Surrogate-model predictions

Task: estimate the surrogate r²SCAN+rVV10 result for cubic Mo3Ga(100) deposited on cubic Ir(110).
Answer: work of separation W_sep 5.8 J/m2

Q: What does surrogate r²SCAN+rVV10 give for bcc V(110) deposited on rhombohedral Al2O3(01-12) (remark: this method failed a lab check: work of separation)?
A: The work of separation W_sep is 2.3 J/m2.

Q: What does surrogate r²SCAN+rVV10 give for Cmcm ZrGe2(021) on R-3m CuAlO2(01-12) (remark: this method failed a lab check: work of separation)?
A: The work of separation W_sep is 0.7 J/m2.

Q: What does surrogate r²SCAN+rVV10 give for cubic HfO2(110) deposited on orthorhombic Pb3O4(100)?
A: The work of separation W_sep is 1 J/m2.

Task: estimate the surrogate r²SCAN+rVV10 result for P4/mmm MnPt(101) on P-3m1 SnS2(0001) (remark: this method failed a lab check: work of separation).
Answer: work of separation W_sep 1.4 J/m2

Task: estimate the surrogate r²SCAN+rVV10 result for P63/mcm Y5Si3(0001) on P63/mmc WSe2(0001) (remark: this method failed a lab check: work of separation).
Answer: work of separation W_sep 1.1 J/m2

Q: What does surrogate r²SCAN+rVV10 give for MoSi2-type TaNi2(110) deposited on cubic MgSe(100) (remark: this method failed a lab check: work of separation)?
A: The work of separation W_sep is 1.7 J/m2.

Q: What does surrogate r²SCAN+rVV10 give for a Cu(111) coating on SrO(110) (remark: this method failed a lab check: a work of adhesion's change between two substrates)?
A: The work of separation W_sep is 1.3 J/m2.